Machine-learning estimates, not calculations

Q: What does ML-predicted r2SCAN+rVV10 give for a DyH<sub>2</sub>(111) (Fm-3m)/Bi<sub>2</sub>O<sub>2</sub>Se(112) (I4/mmm) junction (remark: this method failed a lab check: work of separation)?
A: The work of separation W<sub>sep</sub> is 1.61 J m⁻².